Properties predicted by machine learning for known or invented materials:

We ran ML-r2SCAN+rVV10 on Eu3NbAs3O (Pnma, orthorhombic) and found that its absorption of a small sphere in water (400 to 700 nm) is 9.2 μm²/μm³.
We ran ML-DFT-r2SCAN on Y3Mg7Ni4 (Cmcm, orthorhombic) and found that its permittivity at 633 nm (ε2) is 17.2.